| crystal | space group | case | theory | remark | result |
|---|---|---|---|---|---|
| nickel tin oxide NiSnO3 | No. 148 | indium substituting for tin (InSn) | ML-hybrid DFT (HSE06) | further charges may be stable | (0/−1) defect level above the top of the valence band 0.7 eV |
| titanium tantalum gallium nitride Ti3TaGa2N2 | No. 167 | - | ML-DFT (r2SCAN) | - | incompressibility 183 GPa |
| RbKMgO2 | C2/c | - | ML-DFT (r2SCAN) | - | predicted E_gap 3.1 eV |
| MgSn2B2O6 | No. 12 | 300 K | ML-r²SCAN+U+rVV10 | - | isotopically pure lattice thermal conductivity 4 W/(m K) |